Machine-learning estimates, not calculations

Cmcm ZrGe2(001) on R-3m KPrO2(10-14); surrogate r2SCAN+rVV10 (remark: this method failed a lab check: work of separation); work of separation (WoS) 0.9 J m⁻²